Machine-learning estimates, not calculations

wurtzite GaN [P63mc], Cl on N's site next to interstitial F
functional: ML-DFT-HSE06
binding energy (positive means attraction) for neutral pair from neutral constituents: 3.61 eV